Surrogate-model predictions

1. tetragonal CuAl$_2$ (110) on trigonal SnS$_2$ (0001): ML-estimated r²SCAN+rVV10 (remark: this method failed a lab check: work of separation) work of separation W$_{sep}$ 2 J/m²
2. Pnma CoB(001) on Im-3m Na(111): ML-estimated r²SCAN+rVV10 work of separation W$_{sep}$ 1.76 J/m²
3. hexagonal NbB$_2$ (10$\bar{1}$1) on D03 LaMg$_3$ (111): ML-estimated r²SCAN+rVV10 work of separation W$_{sep}$ 2.55 J/m²
4. tetragonal TmOI (001) on orthorhombic antiperovskite Ba$_3$GeO (010): ML-estimated r²SCAN+rVV10 work of separation W$_{sep}$ 0.78 J/m²
5. Cr(110) on SrVO3(110) (cubic perovskite structure): ML-estimated r²SCAN+rVV10 (remark: this method has passed no lab check, and failed one on pairs that react) work of separation W$_{sep}$ 2.36 J/m²
6. hexagonal Co (10$\bar{1}$0) on tetragonal ThOTe (001): ML-estimated r²SCAN+rVV10 (remark: this method failed a lab check: work of separation) work of separation W$_{sep}$ 1.28 J/m²
7. inverse perovskite Ti$_3$AlN (100) on cubic ZnAl$_2$O$_4$ (100): ML-estimated r²SCAN+rVV10 (remark: this method failed a lab check: work of separation) work of separation W$_{sep}$ 3.11 J/m²
8. cubic LaCd (100) on L12 Ni$_3$Si (100): ML-estimated r²SCAN+rVV10 work of separation W$_{sep}$ 3.66 J/m²
9. orthorhombic ScAlN$_2$ (010) [wurtzite (10-10)] on cubic TiNiSn (110): ML-estimated r²SCAN+rVV10 work of separation W$_{sep}$ 2.21 J/m²
10. cubic NiAl (110) on cubic LaPd$_3$ (100): ML-estimated r²SCAN+rVV10 work of separation W$_{sep}$ 3.44 J/m²
11. AgMg (110)/Sr-terminated orthorhombic perovskite-type SrHfO$_3$ (101): ML-estimated r²SCAN+rVV10 (remark: this method failed a lab check: a work of adhesion's change between two substrates) work of separation W$_{sep}$ 0.74 J/m²
12. cubic SrF$_2$ (111) on trigonal TiS$_2$ (0001): ML-estimated r²SCAN+rVV10 work of separation W$_{sep}$ 0.25 J/m²